Approximate values from a learned model for real and hypothetical materials.

Calculations on V7Ir3O2 in I4/mmm, #139 with ML-r²SCAN+rVV10 yield a lowest plasmon energy of 12 eV.
With ML-DFT (r2SCAN), we obtain for Ga5Si6Ni11Au2 in R3, #146 a hyperbolic spectral bandwidth Δ(ħω) of 0.00 eV.
Calculations on NdBiO2Br2 in P4mm, #99 with ML-r²SCAN+U yield a mean phonon frequency of 200 1/cm.
With ML-hybrid DFT (HSE06), we obtain for Sc3InTe2O10 in P-42m, #111 an estimated energy gap including spin-orbit interaction of 3.6 eV.
Calculations on Mg3VSb2(PO4)6 in R3, #146 with ML-r²SCAN+U yield an in-plane (ab) hole effective mass of 18 m₀.
With ML-DFT (r2SCAN), we obtain for Ba2PdCuZn6 in P4mm, #99 an interband contribution to ε2 at 0.5 eV of 72.
With ML-DFT (r2SCAN), we obtain for Y3MnGaS7 in P63, #173 a largest phonon frequency in the Brillouin zone of 405 1/cm.
Calculations on SrB4S7 in Pmn21, #31 with ML-DFT (r2SCAN) yield a Fröhlich coupling constant α for electrons of 1.5.
With ML-DFT (r2SCAN), we obtain for Mg6Al12Sn2Bi4Pt3 in R3m, #160 a C11 of 124 GPa.
Calculations on Tl3SbBr6 in P21/c, #14 with ML-r²SCAN+rVV10 yield a VB1–VB2 splitting of 0.07 eV.
With ML-HSE06+SOC, we obtain for InAs0.4375P0.5625/In0.3125Ga0.6875As on InP(001) an estimated energy gap of the first layer of 0.9 eV.
With ML-DFT (r2SCAN), we obtain for Ta3Bi3W2O18 in I41/a, #88 a Fröhlich electron-phonon coupling parameter for holes of 4.
Calculations on Sr4RhO in P2/m, #10 with ML-r²SCAN+rVV10 yield a product of electrical resistivity ρ and carrier mean free path λ of 37 ×10⁻¹⁶ Ω m².
Calculations on Cs2Li3Cl5 in C2/m with ML-r²SCAN+rVV10 and r²SCAN yield a highest LO frequency of the IR-active modes of 434 1/cm.
With ML-DFT (r2SCAN), we obtain for TiNbAg3F in C2, #5 a magnetic moment per atom of 0.00 μB per atom.
Calculations on CaFeF6 in R-3, #148 with ML-r²SCAN+U yield a phonon free energy at 50 K of 50 meV atom⁻¹.
Calculations on Ni2AuZn4 in R-3m, #166 with ML-r²SCAN+rVV10 yield an average volume per atom of 14 Å³ per atom.
Calculations on PrB2As3Se10 in Pmc21, #26 with ML-r²SCAN+rVV10 shifted to the HSE06 gap yield an optical birefringence at 589 nm of 0.6.
Calculations on Y6Co2Ge in Immm, #71 with ML-DFT (r2SCAN) yield a product of electrical resistivity ρ and carrier mean free path λ of 54 ×10⁻¹⁶ Ω m².
With ML-DFT (r2SCAN), we obtain for Mg8Zr2ScCu4 in R-3, #148 an average volume per atom of 19 Å³ per atom.
Calculations on LaSbSn2Se4 in P2/m, #10 with ML-r²SCAN+rVV10 yield a C44 of 34 GPa.
With ML-r²SCAN+U and HSE06, we obtain for MnScAsO6 in P42nm, #102 a magnitude of the piezoelectric charge constant under hydrostatic pressure of 0.5 pC/N.
Calculations on AgGaAl3 in P21/m with ML-DFT (r2SCAN) yield a density ρ of 5.0 g cm⁻³.
With ML-DFT (r2SCAN), we obtain for Rh8Ni in I4/mmm, #139 an interband contribution to ε2 at 1 eV of 87.